Crystal, Space group, Case, Functional, Remark, Result
W3Cr on amorphous ZrO2 with 4.5 O/nm² between them, -, -, ML-r2SCAN meta-GGA, a learned potential made the glass; this method failed a lab check, "Φ_m,eff 4.2 eV"
CoO, "P-1, No. 2", (121) face, ML-r²SCAN+U+rVV10, -, surface energy σ 1.3 J/m2
cubic yttrium antimonide (100)/cubic calcium sulfide (100) junction, -, -, ML-r²SCAN+rVV10, this method failed a lab check, work of separation 0.7 J/m2
Ga4AsP3, Amm2, (131) surface, ML-RPBE, -, ΔE_OH* (RPBE) 0.2 eV
HMo2O4, "P1, No. 1", -, ML-r²SCAN+U, -, electron band mass 3 m_e
Pb2Ti6O13, C2/m, -, ML-r²SCAN+U and HSE06, -, total (electronic + ionic) dielectric constant 39
Hg2S16Si7, "I-42m, No. 121", temperature: 300, ML-r2SCAN meta-GGA, -, "κ_L (avg., isotopically pure, 300 K, r2SCAN-BTE) 0.9 W/m·K"
GePuSb5Zn, "I-42d, No. 122", -, ML-r²SCAN+rVV10, -, orientation-averaged linear expansion coefficient α(300 K) 11 ppm/K
K2Sn2O3, R32, "(01-12) surface, from the bulk band edges", ML-r2SCAN meta-GGA, -, E_vac − E_VBM 3.0 eV
lead metastannate/lanthanum scandate heterostructure on a (001) SrTiO3 substrate, -, -, an ML model of a dielectric-dependent hybrid + spin-orbit coupling, this method failed a lab check, valence-band edge of PbSnO3 above that of LaScO3 0.5 eV
Ca16Co5O47Ti11, "P1, No. 1", -, ML-r²SCAN+U, -, estimated band gap 1.0 eV
a-Al0.9Zn0.1O1.05N0.26 gate dielectric on 4H-SiC, -, -, ML-r²SCAN with hybrid band edges, a learned potential made the glass; this method failed a lab check, conduction-band edge of Al0.9Zn0.1O1.05N0.26 above that of 4H-SiC 0.4 eV
Ba2InO5Y, "R-3m, No. 166", -, ML-r2SCAN meta-GGA, without LO-TO splitting, top zone-centre optical mode 670 cm-1
NaPbBiBr6, Pc, -, ML-r²SCAN+rVV10, -, formation energy per atom -1.1 eV/atom
Mo24AsN47, P1, (01-1) surface, ML-r2SCAN meta-GGA, -, surface energy σ 1.3 J/m2
C3Ca2MgO9, "C2, No. 5", -, ML-r2SCAN meta-GGA, -, electron band mass 2.3 m_e